A fitted model's guesses for possibly hypothetical materials (not first-principles results).

ML-DFT (r2SCAN) gives amorphous Mg21.9Si21.9O37.7N18.6 (remark: a learned potential made the glass) an estimated bandgap with tail states of 3.2 eV.
ML-r²SCAN with hybrid band edges gives MgN0.1O0.86 in contact with InGaAs2 (remark: a learned potential made the glass; this method failed a lab check) an Ec(Mg1O0.86N0.1) - Ec(InGaAs2) of 1.8 eV.